ML estimates for known or invented materials (not simulated directly).

ML-r2SCAN meta-GGA predicts that Zn4Si8O17(AlO3)2 (space group P1) (remark: without LO-TO splitting) has a highest optical phonon frequency at Γ of 1206 cm-1.